Estimated by a model fitted to DFT

| formula | theory | remark | result |
|---|---|---|---|
| tetragonal CuPN2(101)/monoclinic PbTi3O7(001) interface | ML-predicted r2SCAN+rVV10 | - | work of separation per unit area 1.03 J m⁻² |
| tetragonal MoO2(100)/tetragonal Ba2ZnN2(101) interface | ML-predicted r2SCAN+rVV10 | this method failed a lab check: work of separation | work of separation per unit area 1.02 J m⁻² |
| cubic Ta(100)/orthorhombic ZnSiN2(010) interface | ML-predicted r2SCAN+rVV10 | this method failed a lab check: work of separation | work of separation per unit area 3.14 J m⁻² |
| P-3m1 CaZn2P2(0001) on P-3m1 MgBe2N2(0001) | ML-predicted r2SCAN+rVV10 | - | work of separation per unit area 0.57 J m⁻² |
| trigonal CaI2(0001)/orthorhombic AgCuS(001) interface | ML-predicted r2SCAN+rVV10 | - | work of separation per unit area 0.23 J m⁻² |
| P4/mmm FePt(001) on P63/mmc LaSeF(10-10) | ML-predicted r2SCAN+rVV10 | this method failed a lab check: work of separation | work of separation per unit area 0.79 J m⁻² |
| W(111) (Im-3m)/cubic Nb3Au(111) interface | ML-predicted r2SCAN+rVV10 | - | work of separation per unit area 6.27 J m⁻² |
| I41md NbP(001) on Pm-3m SrTl(100) | ML-predicted r2SCAN+rVV10 | - | work of separation per unit area 2.59 J m⁻² |
| orthorhombic AgCuS(010)/hexagonal MoS2(0001) interface | ML-predicted r2SCAN+rVV10 | - | work of separation per unit area 0.27 J m⁻² |
| rutile-structured RuO2(101)/Ba(110) interface | ML-predicted r2SCAN+rVV10 | this method has passed no lab check, and failed one on pairs that react | interface separation energy 2.75 J m⁻² |
| cubic BAs(110)/SiO2(001) (P4_12_12) interface | ML-predicted r2SCAN+rVV10 | - | work of separation per unit area 1.48 J m⁻² |
| I4/mmm MoSi2(110) on P-3m1 Hf2N2S(0001) | ML-predicted r2SCAN+rVV10 | this method failed a lab check: work of separation | work of separation per unit area 1.74 J m⁻² |
| rock salt-structured KCl(110)/Ag(111) interface | ML-predicted r2SCAN+rVV10 | this method failed a lab check: a work of adhesion's change between two substrates | interface separation energy 0.43 J m⁻² |
| hexagonal Zr5Si3(0001)/hexagonal HfB2(0001) interface | ML-predicted r2SCAN+rVV10 | - | work of separation per unit area 4.74 J m⁻² |
| Pm-3m SrHg(111) on Pnma SnSe(100) | ML-predicted r2SCAN+rVV10 | this method failed a lab check: work of separation | work of separation per unit area 0.94 J m⁻² |
| rhombohedral BaTiO3(11-20)/rhombohedral KDyS2(10-14) interface | ML-predicted r2SCAN+rVV10 | - | work of separation per unit area 0.85 J m⁻² |
| Fm-3m ScSe(100) on Pm-3m NbIr3(111) | ML-predicted r2SCAN+rVV10 | - | work of separation per unit area 2.54 J m⁻² |
| TaN(10-10) (P-62m)/hexagonal AlB2(0001) interface | ML-predicted r2SCAN+rVV10 | - | work of separation per unit area 4.39 J m⁻² |
| cubic BaNbO3(100)/orthorhombic CaNb2O4(100) interface | ML-predicted r2SCAN+rVV10 | this method failed a lab check: work of separation | work of separation per unit area 1.65 J m⁻² |
| RuAl(110) on LaGaO3(120) (orthorhombic perovskite structure) | ML-predicted r2SCAN+rVV10 | this method failed a lab check: a work of adhesion's change between two substrates | interface separation energy 1.66 J m⁻² |
| hexagonal ThNi2(0001)/cubic MgTe2(100) interface | ML-predicted r2SCAN+rVV10 | this method failed a lab check: work of separation | work of separation per unit area 2.14 J m⁻² |
| Im-3m Cs(111) on F-43m CuI(111)A | ML-predicted r2SCAN+rVV10 | this method failed a lab check: work of separation | work of separation per unit area 0.91 J m⁻² |
| tetragonal Ni2B(101)/orthorhombic ZrPtGe(001) interface | ML-predicted r2SCAN+rVV10 | - | work of separation per unit area 3.65 J m⁻² |
| lithium metasilicate-structured Li2SiO3(100)/Ba(110) interface | ML-predicted r2SCAN+rVV10 | this method failed a lab check: a work of adhesion's change between two substrates | interface separation energy 0.36 J m⁻² |
| orthorhombic Cu3Ge(001)/hexagonal NbN(10-11) interface | ML-predicted r2SCAN+rVV10 | - | work of separation per unit area 3.01 J m⁻² |
| tetragonal Zr5Te4(100)/cubic V3Ge(110) interface | ML-predicted r2SCAN+rVV10 | - | work of separation per unit area 2.27 J m⁻² |
| hexagonal Ta5N6(0001)/cubic ScS(100) interface | ML-predicted r2SCAN+rVV10 | - | work of separation per unit area 1.46 J m⁻² |
| cubic PrH2(111)/cubic CoSi2(111) interface | ML-predicted r2SCAN+rVV10 | - | work of separation per unit area 2.94 J m⁻² |
| hexagonal SrCuAs(0001)/cubic AlSb(111)A interface | ML-predicted r2SCAN+rVV10 | - | work of separation per unit area 1.19 J m⁻² |
| cubic RbI(110)/cubic Rb2PbCl6(100) interface | ML-predicted r2SCAN+rVV10 | - | work of separation per unit area 0.23 J m⁻² |
| cubic K(100)/orthorhombic CaTiO3(100) interface | ML-predicted r2SCAN+rVV10 | this method failed a lab check: work of separation | work of separation per unit area 0.75 J m⁻² |
| cubic ZrIr3(110)/cubic HfRu(110) interface | ML-predicted r2SCAN+rVV10 | - | work of separation per unit area 5.16 J m⁻² |